- B1 Ba2 S5 Sc1(100) [Cmc21]: ML-r2SCAN+rVV10 estimated surface band gap 1.68 eV
- Al3 H1 La2 Pd4 [P-4m2]: ML-r2SCAN meta-GGA bulk modulus 102 GPa
- CuSiS2 [P-4m2]: ML-r2SCAN meta-GGA highest polar longitudinal optical phonon frequency 554 cm^-1
- Ag2 Ge1 S1 Se2 [Cmc21]: ML-r2SCAN+SOC spin-splitting parameter α of the valence band 0.2711 eV Å